Estimated by a model fitted to DFT

{"formula": "Zr5Te6 (10-10)/CaIn2P2 (0001)", "xc": "ML-estimated r2SCAN+rVV10", "remark": "this method failed a lab check: work of separation", "work of separation per unit area [J/m2]": 1.35}
{"formula": "Au (111)/ScGe (001)", "xc": "ML-estimated r2SCAN+rVV10", "work of separation per unit area [J/m2]": 2.31}
{"formula": "Nb3B4 (101)/GaSe (0001) [P6_3/mmc]", "xc": "ML-estimated r2SCAN+rVV10", "remark": "this method failed a lab check: work of separation", "work of separation per unit area [J/m2]": 1}
{"formula": "ZrIr3 (111)/ZnWO4 (110)", "xc": "ML-estimated r2SCAN+rVV10", "remark": "this method failed a lab check: work of separation", "work of separation per unit area [J/m2]": 1.91}
{"formula": "Pd (100)/ZrGeTe4 (010)", "xc": "ML-estimated r2SCAN+rVV10", "remark": "this method failed a lab check: work of separation", "work of separation per unit area [J/m2]": 1.83}
{"formula": "Pm-3m TmTl(100) on Fm-3m Ir(111)", "xc": "ML-estimated r2SCAN+rVV10", "work of separation per unit area [J/m2]": 4.44}
{"formula": "W (110)/MgF2 (110)", "xc": "ML-estimated r2SCAN+rVV10", "remark": "this method failed a lab check: a work of adhesion's change between two substrates", "interface separation energy [J/m2]": 0.78}
{"formula": "LaH2 (111)/RhSi (100)", "xc": "ML-estimated r2SCAN+rVV10", "work of separation per unit area [J/m2]": 2.33}